Machine-learning estimates, not calculations

Zr2InN(0001)/palladium tetrafluoride (110) interface; estimated r²SCAN+rVV10 (remark: this method failed a lab check: work of separation); work of separation W_sep 8.78 J m⁻²
Fddd TiGe2(001) on R-3m CdCl2(0001); estimated r²SCAN+rVV10 (remark: this method failed a lab check: work of separation); work of separation W_sep 0.35 J m⁻²
F-43m InP(111)B on P-3m1 BaMg2Bi2(0001); estimated r²SCAN+rVV10; work of separation W_sep 1.27 J m⁻²
platinum(111)/manganese(II) fluoride (110) interface; estimated r²SCAN+rVV10 (remark: this method failed a lab check: work of separation); work of separation W_sep 0.69 J m⁻²